Estimated by a model fitted to DFT

{"compound": "Cmcm ZrSi2(001) on R-3c InF3(10-14)", "method": "surrogate r2SCAN+rVV10", "remark": "this method failed a lab check: work of separation", "work of separation (WoS) [J/m^2]": 1.65}
{"compound": "Im-3m Cr(110)/F-43m ScNiBi(110) stack", "method": "surrogate r2SCAN+rVV10", "remark": "this method failed a lab check: work of separation", "work of separation (WoS) [J/m^2]": 2.85}
{"compound": "Im-3m Li(110) on Fm-3m CaO(100)", "method": "surrogate r2SCAN+rVV10", "remark": "this method failed a lab check: work of separation", "work of separation (WoS) [J/m^2]": 0.73}
{"compound": "Im-3m Nb(110)/P6₃/mmc C(0001) stack", "method": "surrogate r2SCAN+rVV10", "work of separation (WoS) [J/m^2]": 1.2}